# Estimates from a network trained on simulations

| Compound | Symmetry | Theory | WF [eV] |
|---|---|---|---|
| (01-18)-oriented C1 Se3 U4 surface | R-3m | ML-r2SCAN | 2.7 |